Estimates, from a fitted model

Columns: ML-estimated ionization potential [eV]; ML-estimated formation enthalpy [eV/atom]; ML-estimated volume per atom [Å^3]; ML-estimated melting point [K]; ML-estimated Vickers hardness H_V [GPa]
Ag₂HfO₃ (space group Cmce) | 5.9 -1.91 14.03 1479 4.21
InCl₃ | 9.0 -1.40 26.5 681 0.68
Zn₂Ca₂Si₂H₂N₆ | 4.7 -0.91 11.47 1428 8.3
SnH₆CBr₁.₈I₁.₂N | 5.6 -0.38 17.94 485 0.91
NaO₃SnYb | 4.8 -2.49 15.31 1482 5.4
Sb1.95Ge0.05Se3 | 5.2 -0.26 27.2 847 0.83
GeP2H5CBr3 | 6.3 -0.30 18.74 428 1.32
PtGa₂I₈ | 6.4 -0.49 38.9 574 1.00
TiCa₂NaF₁₁ | 10.2 -3.55 13.58 881 2.52
La₄Ba₂H₈S₃N₆ | 4.5 -1.18 16.20 1131 3.06
Sn0.95Si0.05S | 4.9 -0.52 24.6 1017 0.81
CsK₁.₈Ni₀.₂Sb | 2.0 -0.47 40.2 845 0.91
Li₂P₂Te₅ (space group C2/c) | 5.3 -0.38 27.6 712 1.47
SrP₂Hg₂ | 4.8 -0.52 23.8 1027 2.11
Sr₂Se₃ | 5.1 -1.78 29.0 1316 2.05
H₆SiCNCl₃ (space group Pc) | 7.8 -0.66 14.68 337 0.91
LaO₂ | 5.2 -3.27 14.99 2513 6.3
HgH5GeCl3N2 | 7.1 -0.58 15.77 456 0.86
Zn₀.₈Sn₁.₂N₂ (space group P6₃mc) | 5.7 -0.08 13.56 1501 9.7
Zn₁.₇Sn₀.₃N₂ (space group P6₃mc) | 5.6 -0.08 11.72 1497 7.8
AgBaSF | 5.0 -2.24 21.0 1392 1.55
Sn3As4 | 5.1 -0.10 24.5 735 1.74
NiS₃F | 6.5 -0.69 17.45 777 3.25
HgCsC₃Se₃N₃ | 6.6 0.10 24.3 481 1.29